Q: What does ML-HSE give for Pa2TeAs2PbO10 (R-3c)?
A: The predicted band gap Eg is 3.3 eV.

Task: estimate the ML model of a dielectric-dependent hybrid + spin-orbit coupling result for β-Ga2O3/β-AlGaO3 on β-Al0.25In0.5Ga1.25O3(010) (remark: this method failed a lab check).
Answer: conduction band offset (β-AlGaO3 relative to β-Ga2O3) 1.0 eV

Q: What does ML-r²SCAN give for the (100) surface of CaPdAgIn (F-43m)?
A: The r²SCAN adsorption energy of O is -1.2 eV.

Q: What does ML-r2SCAN+rVV10 give for Fddd TiSi2 (001) on I-43d Sc4C3 (110) (remark: this method failed a lab check)?
A: The work of separation is 2.8 J/m^2.